Machine-learning estimates, not calculations

compound & method & remark & work of separation [J/m²] \\
\hline
monoclinic Ni$_3$Sn$_4$(100)/cubic HfRu(100) stack & estimated r2SCAN+rVV10 & - & 4.18 \\
tetragonal TiAl$_3$(101)/trigonal CaO$_2$H$_2$(0001) stack & estimated r2SCAN+rVV10 & this method failed a lab check: work of separation & 0.7 \\
tetragonal Nb$_3$Si$_2$(110)/orthorhombic ZrGe$_2$(021) stack & estimated r2SCAN+rVV10 & - & 3.39 \\
rhombohedral Sr$_3$P$_2$O$_8$(01$\bar{1}$5)/cubic ScN(100) stack & estimated r2SCAN+rVV10 & - & 0.89 \\
hexagonal Pt$_2$Ge(10$\bar{1}$0)/hexagonal Ru(10$\bar{1}$0) stack & estimated r2SCAN+rVV10 & - & 4.15 \\
tetragonal Nb$_4$N$_5$(100)/cubic TaN(100) stack & estimated r2SCAN+rVV10 & - & 2.6 \\
Sc(0001)/NaCl(001) interface & estimated r2SCAN+rVV10 & this method failed a lab check: a work of adhesion's change between two substrates & 0.52 \\
P42/mnm IrO2(110) on Fm-3m NaI(100) & estimated r2SCAN+rVV10 & this method failed a lab check: work of separation & 0.85 \\
hexagonal Mo$_2$GaC(10$\bar{1}$2)/β′-TaRu(101) stack & estimated r2SCAN+rVV10 & - & 4.42 \\
hexagonal Pt$_2$Ge(10$\bar{1}$0)/bcc Nb(110) stack & estimated r2SCAN+rVV10 & - & 4.58 \\
tetragonal TaAs(101)/cubic Mo$_3$Ge(111) stack & estimated r2SCAN+rVV10 & - & 3.86 \\
orthorhombic Sr$_2$Nb$_2$O$_7$(010)/cubic PbTiO$_3$(110) stack & estimated r2SCAN+rVV10 & - & 1.1 \\
fcc Cu(111)/tetragonal TiAl$_3$(001) stack & estimated r2SCAN+rVV10 & - & 3.48 \\
monoclinic AlNbO$_4$(001)/orthorhombic YCuS$_2$(100) stack & estimated r2SCAN+rVV10 & - & 0.64 \\
tetragonal Fe$_2$B(101)/trigonal NiTe$_2$(0001) stack & estimated r2SCAN+rVV10 & - & 1.84 \\
rhombohedral Pt$_2$Te$_3$(0001)/orthorhombic LaOS(111) stack & estimated r2SCAN+rVV10 & this method failed a lab check: work of separation & 0.47 \\
cubic Cu$_3$TaSe$_4$(110)/tetragonal SnO(001) stack & estimated r2SCAN+rVV10 & - & 0.55 \\
NaTl-type LiGa(111)/anti-Ruddlesden-Popper Ca$_4$P$_2$O(001) stack & estimated r2SCAN+rVV10 & this method failed a lab check: work of separation & 0.9 \\
cubic ZrN(100)/orthorhombic Sr$_2$Sn(100) stack & estimated r2SCAN+rVV10 & this method failed a lab check: work of separation & 0.85 \\
tetragonal NbPd$_3$(001)/cubic ZrRu(110) stack & estimated r2SCAN+rVV10 & - & 4.35 \\
Fm-3m Co2MnGe(110) on R-3m Sr2NBr(0001) & estimated r2SCAN+rVV10 & this method failed a lab check: work of separation & 0.44 \\
tetragonal CuAu(110)/cubic RbCl(100) stack & estimated r2SCAN+rVV10 & this method failed a lab check: work of separation & 0.4 \\
cubic HoTl(110)/tetragonal AgAlS$_2$(101) stack & estimated r2SCAN+rVV10 & this method failed a lab check: work of separation & 1.65 \\
orthorhombic Ag$_2$SO$_4$(111)/cubic Si(110) stack & estimated r2SCAN+rVV10 & - & 1.61 \\
tetragonal Hf$_3$Ge$_2$(100)/tetragonal RuIn$_3$(001) stack & estimated r2SCAN+rVV10 & this method failed a lab check: work of separation & 2.81 \\
Chevrel-phase Mo$_3$Te$_4$(01$\bar{1}$2)/cubic Y$_2$Ti$_2$O$_7$(110) stack & estimated r2SCAN+rVV10 & this method failed a lab check: work of separation & 0.63 \\
P63/mmc Zr3Al3C5(0001) on P63mc ZnO(0001)A & estimated r2SCAN+rVV10 & this method failed a lab check: work of separation & 4.67 \\
Pm-3m NiAl(110) on P63/mmc Ti2AlN(0001) & estimated r2SCAN+rVV10 & - & 4.4 \\
hexagonal Be(0001)/zinc-blende BeTe(111)A stack & estimated r2SCAN+rVV10 & this method failed a lab check: work of separation & 0.87 \\
Fd-3m HfMo2(110) on Pnma LaGaO3(001) & estimated r2SCAN+rVV10 & this method failed a lab check: work of separation & 3.2 \\
hexagonal Hf$_5$Ge$_3$(10$\bar{1}$1)/cubic Fe(110) stack & estimated r2SCAN+rVV10 & - & 3.66 \\
hexagonal TaB$_2$(0001)/hexagonal Cr$_2$AlC(0001) stack & estimated r2SCAN+rVV10 & - & 5.97 \\